Values estimated by a neural network for materials that may not exist (not calculations).

| formula | symmetry | system | method | remark | result |
|---|---|---|---|---|---|
| CsRbKBi | P21/m | - | ML-r2SCAN+rVV10 | - | rigidity modulus 5.7 GPa |
| Hf2Mg2OF12 | Cm, #8 | - | ML-r2SCAN+rVV10 | - | estimated Eg 3.37 eV |
| Ni3O4 | P42/mbc | O vacancy | ML-DD-RSH-CAM | further charges may be stable | (0/-1) acceptor level above the valence band 2.16 eV |
| gold (Au) | - | dilute Mn impurity | ML-r²SCAN | - | heat of solution ΔH_sol from the pure element -0.88 eV |
| Ba2Ca2Mn2Ga4Te9 | Cmcm | - | ML-r2SCAN+rVV10 and HSE06 | - | ε∞ 8.4 |
| Rh(111) on a β-NaFeO2-structured LiGaO2(100) substrate | - | - | ML-r2SCAN+rVV10 with HSE06 band edges | - | n-type SBH 2.04 eV |
| NbBaSbO6 | P-31c, #163 | C substitutional on Sb, in the growth that favours it most | ML-r2SCAN with HSE06 band edges | further charges may be stable | formation energy with the Fermi level at midgap 2.71 eV |
| a-GaSiAsTeSe (atomic ratio Ga:Si:As:Te:Se = 12:16:13:34:25) | - | - | ML-r2SCAN+D3 | a learned potential made the glass | per-atom formation energy -0.17 eV per atom |
| dilithium sulfide (Li2S) | Fm-3m, #225 | - | ML-HSE | - | estimated Eg 4.38 eV |
| rhombohedral CuGaO2(01-12)/hexagonal CdS(11-20) interface | - | - | ML-r2SCAN+rVV10 with HSE06 band edges | - | valence band offset ΔEv (positive if lower in CdS) 0.65 eV |
| film of ScNiGa2 on O-terminated diamond(110) | - | - | ML-r²SCAN | - | specific interfacial energy -2.59 J m-2 |
| CaSnN2 | I-42d | - | ML-r²SCAN | - | rigidity modulus 29.1 GPa |